# Properties predicted by machine learning for materials that may not exist (not simulated directly)

When K2Si3H14C11O24 (space group Pnma) is calculated with ML-PBE0 (remark: without LO-TO splitting), the highest Γ-point phonon frequency is 3576 cm⁻¹.